Surrogate-model predictions (not first-principles results):

Q: What does ML-r2SCAN+rVV10 and r2SCAN give for Be1 Mg2 Se4 Zn1 (Cmc2₁, #36)?
A: The largest longitudinal e is 0.19 C/m².

Q: What does ML-r2SCAN with HSE06 band edges give for an interstitial H atom in Ba3 O7 Ti2 (Fmm2, #42) (at the chemical potential limit most favorable to the defect) (remark: further charges may be stable)?
A: The formation energy with Fermi level at valence band top (charge -1) is 5.10 eV.

Task: estimate the ML-r2SCAN+rVV10 with HSE06 band edges result for tetragonal Ba₂PbO₄(112) grown on cubic CaO(100), fit 2.
Answer: conduction offset (film less substrate) -3.47 eV

Task: estimate the ML-r²SCAN result for Au2 In1 Nb1 (P4/mmm, #123).
Answer: hydrostatic bulk modulus 141 GPa

Q: What does ML-r2SCAN with HSE06's shift give for amorphous Si69La16Al8P7 oxide (remark: a learned potential made the glass; this method failed a lab check)?
A: The refractive index at 633 nm is 1.581.

Q: What does ML-r²SCAN give for As1 Be1 Na1 O4 (I4̄, #82)?
A: The Young's modulus is 96 GPa.

Task: estimate the ML-r2SCAN+rVV10 with HSE06 band edges result for the WC-type MoP(0001)/cubic CeO₂(111) interface (remark: this method failed a lab check).
Answer: hole barrier 2.73 eV

Q: What does ML-r2SCAN+U give for Ca2CoVO6 (P1)?
A: The Curie Weiss temperature is -146 K.

Q: What does ML-r2SCAN+rVV10 give for B1 Eu3 S7 (P3₁, #144)?
A: The vibrational free energy (100 K) is 36.9 meV/atom.

Task: estimate the ML-r²SCAN result for Co1 In1 Sc10 Zn3 (P2₁/m, #11).
Answer: reflectance (650 nm) 53.4 %

Q: What does ML-r²SCAN give for Pd1 Sc1 (Cmcm, #63)?
A: The states at the Fermi level is 0.647 per eV per atom.

Q: What does ML-r²SCAN give for Ti4RhPd3 (P4/mmm)?
A: The net magnetic moment is 0.002 μB per atom.

Task: estimate the ML-r²SCAN result for Br28 Cs1 Gd8 I4 Li7 (I4₁/a, #88) (temperature: 300 K).
Answer: lattice thermal conductivity 0.43 W/(m K)

Q: What does ML-r²SCAN give for Fe18 Ge2 Ni1 Si1 W1 (P4mm, #99)?
A: The elastic constant (C66) is 87.6 GPa.

Task: estimate the ML-r2SCAN+rVV10 shifted to the HSE06 gap result for Cs1 S7 Sb2 V1 (P1̄, #2).
Answer: onset of direct absorption at 10 per μm 2.63 eV

Task: estimate the ML-r²SCAN result for B2 C1 Ru5 (I4/mcm, #140).
Answer: interband ε2 (2 eV) 27.9

Q: What does ML-r²SCAN give for C6H12O2N2 (P-1) (at 300 K)?
A: The four phonon percent of heat carrying phonons scattering is 21.3.

Q: What does ML-r²SCAN give for Ge3 Mn2 (I4/mmm, #139)?
A: The size of the spin polarisation at Fermi level is 0.5 %.

Task: estimate the ML-r²SCAN result for NdPt2Ge2 (I4/mmm).
Answer: unscreened plasma energy of free electrons 5.39 eV

Task: estimate the ML-r²SCAN result for As4 Hg1 Si2 Zn1 (I4̄, #82).
Answer: hole Frohlich coupling 0.166

Q: What does ML-r²SCAN give for Bi1 Cu2 Y5 (I4/mcm, #140)?
A: The resistivity times mean free path along best axis is 24.6 ×10⁻¹⁶ Ω m².

Task: estimate the ML-r²SCAN result for the Fe2 Ge6 La2 O20 Ru1(010) surface (Pbcn, #60).
Answer: predicted gap at face 0.75 eV

Q: What does ML-r2SCAN+rVV10 give for Br4 F2 Fr2 Se1 (I4/mmm, #139)?
A: The predicted least direct gap is 2.49 eV.

Task: estimate the ML-r2SCAN+rVV10 result for a tetragonal SrWO₄(001)/rhombohedral CaPdF₆(011̄2) stack.
Answer: interface dipole -0.18 eV